Surrogate-model predictions for real and hypothetical materials

With ML-r²SCAN+rVV10, we obtain for amorphous ITZO (In:Zn:Sn = 58:36:6) (remark: a learned potential made the glass) a Young's modulus of 106 GPa.
With ML-r²SCAN+rVV10, we obtain for amorphous N-Ni-Mg (34 at.% Ni and 32 at.% Mg, balance N, 2.756 g/cm3) (remark: a learned potential made the glass) a Young's modulus of 159 GPa.
With ML-r²SCAN+rVV10, we obtain for amorphous Ge45Te6Se49 (remark: a learned potential made the glass) a Young's modulus of 26.2 GPa.
Calculations on amorphous aluminum zinc oxide (Al0.93Zn0.07O1.465) with ML-r²SCAN+rVV10 (remark: a learned potential made the glass) yield a Young's modulus of 157 GPa.
Calculations on amorphous germanium sodium oxide (Ge0.57Na0.43O1.355) with ML-r²SCAN+rVV10 (remark: a learned potential made the glass) yield a Young's modulus of 49.6 GPa.
With ML-r2SCAN, we obtain for amorphous Fe-P-B (19 at.% P and 17 at.% B, balance Fe) (remark: a learned potential made the glass; the modulus is about 15% above a fully relaxed glass's) a Young's modulus of 168 GPa.
Calculations on amorphous indium tin tantalum silicon oxide (In0.79Sn0.08Ta0.07Si0.06O1.64) with ML-r²SCAN+rVV10 (remark: a learned potential made the glass) yield a Young's modulus of 106 GPa.
Calculations on amorphous La42N32Si26 oxide with ML-r²SCAN+rVV10 (remark: a learned potential made the glass) yield a Young's modulus of 67 GPa.
With ML-r²SCAN+rVV10, we obtain for amorphous Te-Sn-Ge (35 at.% Sn and 25 at.% Ge, balance Te) (remark: a learned potential made the glass) a Young's modulus of 31.5 GPa.
Calculations on amorphous Ge76N24 at 2.255 g/cm³ with ML-r²SCAN+rVV10 (remark: a learned potential made the glass) yield a Young's modulus of 100 GPa.
With ML-r²SCAN+rVV10, we obtain for amorphous indium germanium tin zinc oxide (In0.68Ge0.12Sn0.12Zn0.08O1.58) (remark: a learned potential made the glass) a Young's modulus of 106 GPa.
With ML-r²SCAN+rVV10, we obtain for amorphous Ge52Ga34Zr14 oxide (remark: a learned potential made the glass) a Young's modulus of 81 GPa.